Machine-learning estimates, not calculations

{"compound": "film of hexagonal Ni3N(10-11) on cubic NdMg2(110)", "method": "estimated r2SCAN+rVV10", "separation work [J/m^2]": 3.56}
{"compound": "Pnna BiTaO4(010) on F-43m AlP(110)", "method": "estimated r2SCAN+rVV10", "separation work [J/m^2]": 0.95}
{"compound": "Cmcm LaRh(111) on Im-3 IrAs3(110)", "method": "estimated r2SCAN+rVV10", "remark": "this method failed a lab check: work of separation", "separation work [J/m^2]": 2.5}
{"compound": "film of hexagonal Hf5Si3(10-10) on orthorhombic Sb2S3(100)", "method": "estimated r2SCAN+rVV10", "remark": "this method failed a lab check: work of separation", "separation work [J/m^2]": 2.85}
{"compound": "Fm-3m Au(110) on Pnnm FeAs2(101)", "method": "estimated r2SCAN+rVV10", "remark": "this method failed a lab check: work of separation", "separation work [J/m^2]": 1.93}
{"compound": "film of tetragonal TaP(101) on orthorhombic LaInO3(001)", "method": "estimated r2SCAN+rVV10", "remark": "this method failed a lab check: work of separation", "separation work [J/m^2]": 2.56}
{"compound": "P4/mmm TaRu(110) on I-4 Ni3P(100)", "method": "estimated r2SCAN+rVV10", "separation work [J/m^2]": 4.6}
{"compound": "film of hexagonal Na3P(10-10) on rhombohedral LiCoO2(0001)", "method": "estimated r2SCAN+rVV10", "separation work [J/m^2]": 0.93}
{"compound": "P4/mmm K2PdCl4(001) on P42/mcm AgTaF6(001)", "method": "estimated r2SCAN+rVV10", "separation work [J/m^2]": 0.73}
{"compound": "film of tetragonal PtS(101) on orthorhombic ScAlN2(010) [wurtzite (10-10)]", "method": "estimated r2SCAN+rVV10", "separation work [J/m^2]": 1.68}
{"compound": "film of cubic HgPo(100) on tetragonal FePt(001)", "method": "estimated r2SCAN+rVV10", "separation work [J/m^2]": 2.81}
{"compound": "film of tetragonal Pt2Si(101) on tetragonal TaO2(100)", "method": "estimated r2SCAN+rVV10", "separation work [J/m^2]": 1}
{"compound": "film of cubic GaSb(110) on rhombohedral RbNdSe2(10-14)", "method": "estimated r2SCAN+rVV10", "separation work [J/m^2]": 0.39}
{"compound": "film of cubic SrHg(110) on orthorhombic CaBr2(010)", "method": "estimated r2SCAN+rVV10", "remark": "this method failed a lab check: work of separation", "separation work [J/m^2]": 0.38}
{"compound": "film of tetragonal Nb4O5(201) on rhombohedral CrI3(0001)", "method": "estimated r2SCAN+rVV10", "remark": "this method failed a lab check: work of separation", "separation work [J/m^2]": 0.65}
{"compound": "Fm-3m LaSe(100) on R-3m RbSmSe2(10-11)", "method": "estimated r2SCAN+rVV10", "remark": "this method failed a lab check: work of separation", "separation work [J/m^2]": 0.59}